Estimated by a model fitted to DFT

film of cubic CoSi2(111) on hexagonal NbGe2(0001) by estimated r2SCAN+rVV10 => interface separation energy 2.8 J/m²
film of cubic ScS(100) on tetragonal RuO2(100) by estimated r2SCAN+rVV10 => interface separation energy 3.1 J/m²
P63/mmc Zr(0001) on Pnnm CaBr2(100) by estimated r2SCAN+rVV10 (remark: this method failed a lab check: work of separation) => interface separation energy 1 J/m²
Im-3m Cr(110) on R-3m CdCN2(01-12) by estimated r2SCAN+rVV10 (remark: this method failed a lab check: work of separation) => interface separation energy 2.1 J/m²
film of cubic HfW2(100) on cubic Si(110) by estimated r2SCAN+rVV10 (remark: this method failed a lab check: work of separation) => interface separation energy 4.5 J/m²
film of cubic Co3O4(110) on monoclinic BiScO3(010) by estimated r2SCAN+rVV10 => interface separation energy 1.8 J/m²
film of tetragonal CoSn2(100) on hexagonal MoP(10-10) by estimated r2SCAN+rVV10 => interface separation energy 1.5 J/m²
film of trigonal Sc2C(01-11) on monoclinic Ni5Ge3(100) by estimated r2SCAN+rVV10 => interface separation energy 3.4 J/m²
film of tetragonal V8N(100) on orthorhombic LaYO3(001) by estimated r2SCAN+rVV10 (remark: this method failed a lab check: work of separation) => interface separation energy 2.5 J/m²
film of cubic LuIr2(111) on cubic Ra(110) by estimated r2SCAN+rVV10 => interface separation energy 2.4 J/m²
Mo(110)/YB2(10−11) interface by estimated r2SCAN+rVV10 (remark: this method has passed no lab check, and failed one on pairs that react) => work of interfacial separation per unit area 3.5 J/m²
film of hexagonal Nb3Te4(10-10) on hexagonal NiSb(10-10) by estimated r2SCAN+rVV10 => interface separation energy 1 J/m²
La(001)/rutile-type SiO2(110) interface by estimated r2SCAN+rVV10 (remark: this method failed a lab check: a work of adhesion's change between two substrates) => work of interfacial separation per unit area 1.7 J/m²
Fm-3m NdSe(100) on P4/mmm CuAu(110) by estimated r2SCAN+rVV10 => interface separation energy 1.8 J/m²
film of cubic ScRh3(100) on cubic ErMg(111) by estimated r2SCAN+rVV10 => interface separation energy 4.1 J/m²
film of cubic MgAg(100) on hexagonal NbN(10-10) by estimated r2SCAN+rVV10 => interface separation energy 2.2 J/m²